Neural-network predictions for known or invented materials (not simulated directly).

| Compound | Theory | Remark | Threshold shift [V] |
|---|---|---|---|
| stack with a mixed oxide of strontium (50%) and titanium (50%) between amorphous SiO2 and amorphous HfO2 | ML-DFT-r2SCAN | a learned potential made the glass; this method failed a lab check; the HfO2 is largely crystalline | -0.628 |
| stack with a mixed oxide of lithium (50%) and gadolinium (50%) between amorphous SiO2 and amorphous HfO2 | ML-DFT-r2SCAN | a learned potential made the glass; this method failed a lab check; the HfO2 is largely crystalline | -0.698 |